1. TiSn12Bi3 intermetallic in P4/mmm, no. 123: ML-r2SCAN ΔE_f 0.12 eV/atom
2. Ce7FeSi6Ge3H3 in Amm2: ML-r2SCAN ΔE_f -0.71 eV/atom
3. ordered Ba1.5Sr1.5Ag2 in Amm2, no. 38: ML-r2SCAN ΔE_f -0.20 eV/atom
4. Hf3Co3Sb4 in I-43d: ML-r2SCAN ΔE_f -0.38 eV/atom